Machine-learning estimates, not calculations

compound & theory & remark & work of separation [J m-2] \\
\hline
bismuth telluride (0001)/tin disulfide (0001) junction & ML-estimated r2SCAN+rVV10 & - & 0.22 \\
Pnma SrNbO3(010) on P-6m2 NbN(10-10) & ML-estimated r2SCAN+rVV10 & - & 2.54 \\
tantalum hemicarbide (01$\bar{1}$1)/rhodium(111) junction & ML-estimated r2SCAN+rVV10 & - & 4.99 \\
triiron aluminide (100)/magnesium aluminate (100) junction & ML-estimated r2SCAN+rVV10 & this method failed a lab check: work of separation & 2.58 \\
NbPd$_3$(112)/cadmium fluoride (110) junction & ML-estimated r2SCAN+rVV10 & this method failed a lab check: work of separation & 1.77 \\
rhenium(10$\bar{1}$0)/OsAl$_2$(110) junction & ML-estimated r2SCAN+rVV10 & this method failed a lab check: work of separation & 4.85 \\
iron(110)/potassium peroxide (111) junction & ML-estimated r2SCAN+rVV10 & this method failed a lab check: work of separation & 0.52 \\
P-3m1 Ag2F(10-10) on Fm-3m Rh2P(110) & ML-estimated r2SCAN+rVV10 & - & 1.73 \\
yttrium tetraboride (100)/ruthenium aluminide (110) junction & ML-estimated r2SCAN+rVV10 & - & 3.04 \\
hafnium monosilicide (001)/iron monoboride (210) junction & ML-estimated r2SCAN+rVV10 & - & 2.69 \\
CaTi$_2$O$_4$(001)/zinc chloride (110) junction & ML-estimated r2SCAN+rVV10 & this method failed a lab check: work of separation & 1.55 \\
Ce(111) on N-ended Ti3AlN(001) (antiperovskite structure) & ML-estimated r2SCAN+rVV10 & this method has passed no lab check, and failed one on pairs that react & 2.48 \\